Estimated by a model fitted to DFT

Calculations on Pt(111) with a LaSn<sub>3</sub>(110) overlayer with estimated r2SCAN+rVV10 yield a W<sub>sep</sub> of 3.08 J/m2.

Calculations on Fm-3m Pt(100) on Pnma SrIn2O4(001) with estimated r2SCAN+rVV10 (remark: this method failed a lab check: work of separation) yield a W<sub>sep</sub> of 1.91 J/m2.